These calculated values have been blurred a little, so none is exact.

Going by approximate HSE06 hybrid DFT, the E_b (Fermi level at the valence band maximum, energy cost of separating the pair) for a Si–F defect pair (Si_Ga–F_i) in wurtzite GaN (remark: Si_Ga–F_i(+2) can rearrange into a lower defect; F_i can rearrange into a lower defect) should be -0.73 eV.
Going by approximate r²SCAN+rVV10, the ideal work of separation for NiAl(110) on C-ended MoC(0001) (tungsten carbide structure) should be 4.68 J m⁻².
Density functional theory with approximate r²SCAN+rVV10 with HSE06 band edges puts the barrier height for holes going from MoO3 to HfO2 for a MoO3(100)/cubic HfO2(110) heterostructure at about -1.7 eV.
Based on approximate r²SCAN (Ansatz, on a learned potential's structure, mesh ang: 32, spin orbit: True), the E_seg per defect for a Σ3(112) grain boundary in W with O at interstitial site 1 is estimated at about -1.7 eV.
The predicted ideal work of separation for trigonal SiO2(10-10) covered by Rh(111) (remark: this method failed a lab check: work of separation), using approximate r²SCAN+rVV10, is about 2.35 J m⁻².
Applied to Zr hopping between interstitial positions in hexagonal La2O3 (P-3m1, no. 164, net charge +4), approximate HSE06 hybrid DFT gives the migration barrier within the (0 0 1) plane as 1.5 eV.
For single-layer WSe2 contacted by Sn(101), the unrelaxed W_sep expected from approximate r²SCAN+rVV10 is about 0.4 J m⁻².
For Sb replacing N at the interface between In0.25Ga0.75N and the GaN(0001) substrate (0.71×10¹⁴ per cm²), the approximate r2SCAN meta-GGA dopant energy at the interface relative to that in bulk In0.25Ga0.75N is -0.03 eV.
The approximate r2SCAN meta-GGA data give the migration barrier for 3D diffusion for diffusion of Sn-site Mg via Sn vacancies in rutile SnO2 (P4_2/mnm, no. 136, net charge -6) (remark: r2SCAN's barrier changed by -0.51 eV from the smaller supercell to the larger, so it may not be converged in the cell's size; The guest and the vacancy have formal charges of one sign, so they may repel, and be kept together only by the definition; In r2SCAN a form with the empty site further from the guest, or the host further rearranged, lies up to 1.0 eV below the lowest compact form; In r2SCAN, at the lowest form, a mostly filled level lies 0.35 eV above the host's conduction edge, so with that method's gap the defect may not hold this charge there) as 1.83 eV.
What does approximate r2SCAN meta-GGA give for the migration barrier within the (0 0 1) plane of He hopping between interstitial positions in bulk 2H-MoS2 (P6_3/mmc, no. 194, net charge 0)? 1.0 eV.
What does approximate r²SCAN (VASP, relaxed, force limit: 0.05, spin orbit: False) give for the change in electron barrier height (ΔΦ_B,n) of an amorphous Zr0.50Si0.50 contact on Si (sample 2) with Sb at void site 2 of the film, next to 4 Zr and 5 Si atoms? about 0.0 eV.
The entry for N hopping between interstitial positions in rhombohedral LiTaO3 (R3c, no. 161, triply negative) records the approximate HSE06 hybrid DFT migration barrier for 3D diffusion as 1.32 eV.
Estimated E_b (neutral defects, energy cost of separating the pair) for a La–La defect pair (La_Al–La_Al) in sapphire (Al2O3) (approximate HSE06 hybrid DFT): about 0.2 eV.
The migration barrier for 3D diffusion that approximate r2SCAN meta-GGA assigns to Li hopping between interstitial positions in zincblende BAs (F-43m, no. 216, singly positive) is about 1.1 eV.
